Surrogate-model predictions

formula; method; remark; ideal work of separation [J m⁻²]
SrSn(010)/TmAu(111) junction; ML-estimated r2SCAN+rVV10; -; 1.4
ZnAl2O4(100)/c-BN(100) junction; ML-estimated r2SCAN+rVV10; -; 3.5
Al(100)/Ta2Ni(211) junction; ML-estimated r2SCAN+rVV10; -; 4.3
Ti2O(01-11)/Nb5Se4(110) junction; ML-estimated r2SCAN+rVV10; -; 2
Ti4O5(101)/Rh2P(111) junction; ML-estimated r2SCAN+rVV10; -; 3.4
Th(111)/VB2(10-11) junction; ML-estimated r2SCAN+rVV10; -; 3.2
PtTe(0001)/Ba2ZrS4(001) junction; ML-estimated r2SCAN+rVV10; this method failed a lab check: work of separation; 0.4
C2/m TaAs2(20-1) on Pm-3m CoGa(110); ML-estimated r2SCAN+rVV10; -; 2.1